Learned estimates of DFT results for real and hypothetical materials (not calculations):

tetragonal CuVMn₂ (P4/mmm, #123) by ML-DFT (r2SCAN) -> plasma frequency ω_p 4.37 eV
Ca3Ag2In (Cmmm) by ML-DFT (r2SCAN) -> plasma frequency ω_p 4.87 eV
Ba2Ag3In4Sn (P-4m2) by ML-DFT (r2SCAN) -> plasma frequency ω_p 4.07 eV
monoclinic V₃Eu₂Na₃Se₆F₁₁ (Cm, #8) by ML-DFT (r2SCAN) -> plasma frequency ω_p 0.84 eV
tetragonal Fe₂BaP₂ (I4/mmm, #139) by ML-DFT (r2SCAN) -> plasma frequency ω_p 1.14 eV
triclinic Rh₂MgBa₃O₉ (P1, #1) by ML-DFT (r2SCAN) -> plasma frequency ω_p 0.69 eV
V2Ti3Zr2 (Cmmm) by ML-DFT (r2SCAN) -> plasma frequency ω_p 2.89 eV
La3NpPd8Au5 (C2) by ML-DFT (r2SCAN) -> plasma frequency ω_p 2.65 eV
monoclinic Co₈Ti₃Pr₆Si₆B₁₈ (Pm, #6) by ML-DFT (r2SCAN) -> plasma frequency ω_p 1.60 eV
cubic Ga₅CuO₈ (F4̄3m, #216) by ML-DFT (r2SCAN) -> plasma frequency ω_p 1.09 eV
Cs2GaCu2BiTe2C18 (F-43m) by ML-r²SCAN+rVV10 -> plasma frequency ω_p 2.44 eV
trigonal Au₃Ni₂Y (P3̄m1, #164) by ML-DFT (r2SCAN) -> plasma frequency ω_p 3.67 eV
monoclinic Pt₂FeLa₈ (C2/m, #12) by ML-DFT (r2SCAN) -> plasma frequency ω_p 2.07 eV
rhombohedral Rh₃Sc₂As (R3̄m, #166) by ML-r²SCAN, from the Fermi surface -> mean free-carrier plasma frequency ω_pl 4.34 eV
Y3Ni2Sn7 (P-3) by ML-DFT (r2SCAN) -> plasma frequency ω_p 3.28 eV
orthorhombic ZnFe₄Ge₃ (Fmm2, #42) by ML-DFT (r2SCAN) -> plasma frequency ω_p 2.22 eV
orthorhombic Nb₂AgSe₄ (Cmcm, #63) by ML-DFT (r2SCAN) -> plasma frequency ω_p 2.05 eV
hexagonal Mo₄Ag₈Y₉Sr₂₇ (P6₃mc, #186) by ML-DFT (r2SCAN) -> plasma frequency ω_p 1.06 eV
cubic Co₆Nb₃K (Fd3̄m, #227) by ML-DFT (r2SCAN) -> plasma frequency ω_p 2.13 eV
orthorhombic Ag₂CuLa₂ (Amm2, #38) by ML-DFT (r2SCAN) -> plasma frequency ω_p 3.46 eV
Zr4C2BiSe (P-6m2) by ML-DFT (r2SCAN) -> plasma frequency ω_p 4.00 eV
orthorhombic Pt₆Zn₅As (Immm, #71) by ML-DFT (r2SCAN) -> plasma frequency ω_p 5.28 eV
NbNiRuZn (I-4m2) by ML-DFT (r2SCAN) -> plasma frequency ω_p 4.46 eV
triclinic Y₈Al₉Tc₂₇Sb₉Pt₃ (P1, #1) by ML-DFT (r2SCAN) -> plasma frequency ω_p 1.57 eV